* Ga2CuPd4Ni (space group #123): ML-r²SCAN P-wave velocity VP 4.86 km s⁻¹
* Hf3TeO8 (space group #166): ML-r2SCAN+rVV10 P-wave velocity VP 5.41 km s⁻¹
* Al2Zr9S4 (space group #164): ML-r²SCAN P-wave velocity VP 5.93 km s⁻¹
* W5RuMo2CdTa2 (space group #63): ML-r²SCAN P-wave velocity VP 4.99 km s⁻¹
* GeNi2Nb10 (space group #69): ML-r²SCAN P-wave velocity VP 5.65 km s⁻¹
* Tl2Cu2SnTe4 (space group Immm): ML-r²SCAN P-wave velocity VP 2.74 km s⁻¹
* InMgAuBa (space group #216): ML-r²SCAN P-wave velocity VP 2.74 km s⁻¹
* Sr2ZrWO6 (space group I4/mmm): ML-r2SCAN+U P-wave velocity VP 6.39 km s⁻¹
* Y2Si2Al (space group #71): ML-r²SCAN P-wave velocity VP 6.41 km s⁻¹
* BaAlGdO3F2 (space group #176): ML-r²SCAN P-wave velocity VP 5.27 km s⁻¹
* Pt9Sn2Fe3Zn7 (space group #194): ML-r²SCAN P-wave velocity VP 4.19 km s⁻¹
* ZnIr4Pd2As3 (space group #115): ML-r²SCAN P-wave velocity VP 4.53 km s⁻¹
* SnGaBa2S5 (space group #36): ML-r2SCAN+rVV10 P-wave velocity VP 3.97 km s⁻¹
* AuCsSi (space group #194): ML-r²SCAN P-wave velocity VP 2.91 km s⁻¹
* CuFeZr4P2 (space group #6): ML-r²SCAN P-wave velocity VP 6.23 km s⁻¹
* ScBr3 (space group #12): ML-r2SCAN+rVV10 P-wave velocity VP 2.72 km s⁻¹